# ML estimates for real and hypothetical materials

ML-r2SCAN gives NbAl₂Fe₈GeO₁₆ (C2/c) a specific heat capacity at constant volume cV (T = 298 K) of 0.571 J/(g K).

ML-r2SCAN gives CaZnS₂ (Cmcm) a specific heat capacity at constant volume cV (T = 298 K) of 0.543 J/(g K).

ML-r2SCAN predicts that ErBS₃ (Pna2₁) has a specific heat capacity at constant volume cV (T = 298 K) of 0.372 J/(g K).

ML-r2SCAN predicts that In₅P₃S₃ (Cm) has a specific heat capacity at constant volume cV (T = 298 K) of 0.330 J/(g K).